None of the values below was calculated or measured; each is a machine-learned estimate of what the named method would yield. Some random noise has been added.

The ML-estimated r2SCAN result for the dopant segregation energy (best interface site relative to the semiconductor interior, negative if the interface is preferred) of the Ti interstitial at the interface of PdGa (relaxed from COD 8103055) on Si(111) (remark: an idealized interface) is -1.5 eV.
Evaluating the segregation energy per dopant atom for an extra Ru atom between lattice sites located at the Si(111)/ScSi boundary (remark: an idealized interface) with ML-estimated r2SCAN gives -2.2 eV.
The ML-estimated r2SCAN functional places the dopant segregation energy (positive if the dopant prefers the semiconductor interior to every interface site) for interstitial Ru at the interface of Lu3Si5 (AlB2 type with ordered vacancies) on Ge(111) (remark: an idealized interface) at -3.0 eV.
What does ML-estimated r2SCAN give for the bulk-to-interface segregation energy of an interface between RhBi (relaxed from COD 9008914) and Si(001) containing a single F interstitial (remark: an idealized interface)? -1.3 eV.
The ML-estimated r2SCAN data give the interface segregation energy for the amorphous Mg0.8Al0.2O1.1/Si(001) heterointerface hosting one vanadium atom in an interstitial position (remark: an idealized interface; a learned potential made the glass) as 0.6 eV.
In this work, the dopant segregation energy for the N_Si substitutional defect at the junction of ScGe (CrB type) and Si(110) (remark: an idealized interface) at the ML-estimated r2SCAN level is about -3.8 eV.
For Bi on the Si sublattice sitting between the Bi film and the Si(001) surface (remark: an idealized interface), the segregation energy per dopant atom expected from ML-estimated r2SCAN is -1.6 eV.
For N at a site normally held by Si at the ZrH (relaxed from COD 1540981)/Si(110) interface (remark: an idealized interface), the segregation energy (best interface site versus semiconductor bulk, negative values favour pile-up) expected from ML-estimated r2SCAN is -3.48 eV.
With exchange and correlation described by ML-estimated r2SCAN, the dopant segregation energy (positive if the dopant prefers the semiconductor interior to every interface site) for interstitial Zn sitting between the Al (fcc) film and the Si(111) surface (remark: an idealized interface) is -2.47 eV.
In this work, the best-site segregation energy (interface minus semiconductor interior) for a single As atom replacing Si where Pt2Ge meets Si(001) (remark: an idealized interface) at the ML-estimated r2SCAN level is -0.6 eV.
The short answer is that the ML-estimated r2SCAN interface segregation energy (lowest-energy interface site minus semiconductor bulk site) for PdGa5 on Si(110) with an extra Sc atom between lattice sites at the interface (remark: an idealized interface) is -2.22 eV.
When a substitutional Sn atom at the interface between CaGe (CrB type) and Ge(001) (remark: an idealized interface) is treated with ML-estimated r2SCAN, the interface segregation energy is -0.3 eV.
Going by ML-estimated r2SCAN, the minimum segregation energy (interface minus semiconductor interior, at the most favourable site) for an interstitial F atom at the buried interface of CuTe-covered Si(001) (remark: an idealized interface) should be about -1.2 eV.
